These calculated values have been blurred a little, so none is exact

{"formula": "bulk 2H-MoS2", "case": "complex of a N atom occupying a S site and a Mo vacancy", "xc": "approximate HSE06", "remark": "N_S–v_Mo(-1) can rearrange into a lower defect; the host may rearrange around N_S–v_Mo(-2); N_S–v_Mo can rearrange into a lower defect", "thermodynamic charge transition level (-1/-2) from the valence band [eV]": 0.88}